Estimated by a model fitted to DFT

Within estimated r2SCAN+rVV10, a film of tetragonal ZrAl3(001) on orthorhombic LaRh(111) is found to have an ideal work of separation of 3.05 J/m². Within estimated r2SCAN+rVV10, I4/mcm W5Si3(110) on Pm-3m PrCd(110) is found to have an ideal work of separation of 2.81 J/m². Within estimated r2SCAN+rVV10, a film of orthorhombic AlO2H(100) on PbFCl-type LaSF(001) is found to have an ideal work of separation of 0.34 J/m². the Cu3Au(111)/rutile-structured TiO2(101) interface was studied in estimated r2SCAN+rVV10 (remark: this method failed a lab check: a work of adhesion's change between two substrates), where its ideal work of separation equals 1.18 J/m².